# Properties predicted by machine learning for known or invented materials (not simulated directly)

crystal & symmetry & theory & result \\
\hline
Ni3Fe2TeO9 & P3c1 & ML-r2SCAN+U+rVV10 and HSE06 & static k value 12.7 \\
Ag(111) on Si2N2O(010) (sinoite structure) & - & ML-r2SCAN+rVV10 with HSE06 band edges & n-type Schottky barrier 4.32 eV \\